Estimates, from a fitted model

For each compound: ML-estimated average volume per atom [Å³]; ML-estimated Debye θ [kelvins]; ML-estimated formation energy [eV/atom]; ML-estimated Young's modulus [GPa]; ML-estimated volume modulus [GPa]
Ir₂RhFe₂ is 13.46 350 -0.10 296 237
KSbSe₃ is 30.5 150 -0.58 21.9 17.0
K2TeMoO6 is 16.55 270 -1.90 44.4 32.0
HgOSeYCl is 21.6 180 -1.99 54 46.7
GaTeH₁₂N₄ is 11.25 270 -0.31 20.4 15.1
Na₂LiCd₂F₇ is 12.91 320 -2.71 52 54
AlPd₃ is 14.33 330 -0.67 170 173
Sr5Y8Mn4O21 is 13.77 430 -3.30 163 128
Eu2MgO3 is 14.32 410 -3.13 161 115
Mg3MnO2(FeO3)2 is 10.18 630 -2.37 210 171
SbP₃Se₄F₆ is 21.6 170 -1.34 18.9 14.1
K2Li2Gd4Ta2O13 is 13.63 390 -3.22 140 102
ScFeCl₆ [P1̄, no. 2] is 24.7 220 -1.71 27.4 15.3
Rb₂NaNdB₂O₆ [Pbcm, no. 57] is 14.74 340 -2.74 69 63
Ta₂Re₂S₇ [Fd3̄m, no. 227] is 18.16 260 -0.91 110 81
CsPrNb₂O₇ is 15.18 360 -3.06 128 84
Sr₂ZnO₂Ru₂S₂ is 16.06 280 -1.56 115 88
La₃Co₃Si is 22.2 210 -0.35 57 56
HgO₂₄Si₇Yb₆ is 12.56 450 -3.32 169 142
EuFe₁₁Pd is 13.68 360 -0.03 164 126
GdB₂Ir₃ [P6/mmm, no. 191] is 13.36 370 -0.66 308 249
Sc2Al is 21.2 420 -0.45 110 75
Sn2MnSe3 is 25.4 190 -0.54 47.8 40.5
P₂CSe₂O₂F₂ is 19.94 170 -1.30 14.6 8.8